ML-HSE06 gives La4Hf3TiO14 (R-3m) an electronic permittivity of 4.31.
ML-r²SCAN+rVV10 with HSE06 band edges predicts that a film of Ti (0001) on La₂SiO₅ (100) (X1 oxyorthosilicate structure) has an electron barrier of 1.52 eV.
ML-HSE06 gives Mo_N in SrMg₃SiN₄ (#88) (remark: further charges may be stable) a transition level above valence band (0/-1) of 2.90 eV.
ML-r2SCAN predicts that amorphous SiO2/HfO2 with an oxide layer of 75% Mg and 25% Be (remark: a learned potential made the glass; this method failed a lab check; the HfO2 is largely crystalline) has a threshold shift of -0.259 V.
ML-r2SCAN predicts that a crystalline NiW gate electrode on a-SiO₂ (remark: a learned potential made the glass; this method failed a lab check) has an effective work function of 4.36 eV.
ML-r²SCAN+rVV10 predicts that Gd₃InTe₆ (#36) has a mean lattice thermal conductivity with one isotope of each element at 300 K by the Boltzmann equation in r2SCAN of 1.39 W/(m K).
ML-r²SCAN+rVV10 predicts that C6H12N2O8S2 (P-1) has a predicted band gap of 4.51 eV.
ML-r2SCAN predicts that the (110) surface of Sc6Ge5 (Ibam) has a surface energy of 1.28 J/m².
ML-HSE06 + spin-orbit coupling predicts that the InₓAl₁₋ₓAs (x = 0.4375)/InₓGa₁₋ₓAs (x = 0.0625) heterojunction, strained to GaAs₀.₄₃₇₅Sb₀.₅₆₂₅ (001) (remark: this method failed a lab check) has an electron barrier from the first layer into the second of -0.45 eV.
ML-r²SCAN+rVV10 gives P-3m1 ZrSe2(0001) on I-42d CuAlSe2(101) (remark: this method failed a lab check) a work of separation of 0.22 J/m².
ML-r²SCAN+rVV10 gives the RhTe₂/WSe₂ monolayer junction a unrelaxed work of separation of 0.32 J/m².
ML-r2SCAN predicts that the (11-20) surface of Ba₃RhAs₃ (#156) has a work function of 2.90 eV.
ML-r²SCAN+rVV10 gives a stack of two MoZnTeO₆ monolayers (remark: this method failed a lab check) a work of separation of 0.539 J/m².
ML-r2SCAN gives SeHg3 (P63/mmc) a predicted band gap of 0.00 eV.
ML-r2SCAN gives AgAlRh4Se8 (F-43m) an energy of formation of -0.58 eV per atom.
ML-r2SCAN gives Ca2B5C7 (Pmm2) a plasma frequency of 3.14 eV.
ML-r²SCAN with HSE06 band edges predicts that V_O in Ca₃ZnO₄ (#221) (remark: further charges may be stable) has a transition level above valence band (+1/0) of 2.66 eV.
ML-r2SCAN gives an amorphous SiO₂/HfO₂ stack with an oxide layer whose cations are 75% gallium and 25% titanium (remark: a learned potential made the glass; this method failed a lab check; the HfO2 is largely crystalline) a threshold shift of 0.108 V.
ML-r²SCAN+rVV10 predicts that the (001) surface of SrScO₂ (#11) has a surface energy of 0.84 J/m².
ML-r2SCAN gives TlHTaO3 (P21/c) an electronic permittivity of 4.91.
ML-HSE06 predicts that Ba2Li2SbAs (P-6m2) has a predicted band gap of 1.22 eV.
ML-r²SCAN+rVV10 gives a-Si₀.₇₈La₀.₁₇B₀.₀₅O₀.₅N₀.₉₃ (remark: a learned potential made the glass) a formation energy of -1.82 eV/atom.
ML-r²SCAN+rVV10 gives the (20-1) surface of Y₅O₂ (#15) a surface energy of 1.19 J/m².
ML-r²SCAN+rVV10 with HSE06 band edges gives the MgSiAs₂ (101)/ZrCoBi (100) heterojunction a valence offset (film less substrate) of -0.30 eV.